Machine-learning estimates (not first-principles results)

* Nb1 O2 (001) (P2₁/c, #14): ML-DFT (r2SCAN) surface energy 1.26 J/m2
* YRh2Ga3 (Cmcm), (130) surface: ML-DFT (r2SCAN) surface energy 1.35 J/m2
* Pd1 Sn4 (100) (P4/nbm, #125): ML-DFT (r2SCAN) surface energy 0.50 J/m2
* Lu2MgFe3 (P4/mmm), (102) surface: ML-DFT (r2SCAN) surface energy 1.23 J/m2